# ML estimates for materials that may not exist (not simulated directly)

ML-HSE06 run on ordered ZnSn0.5Si0.5P2 [I-4, tetragonal], C atom occupying a P lattice site (remark: further charges may be stable) finished: acceptor ionization energy (0/-1) = 0.05 eV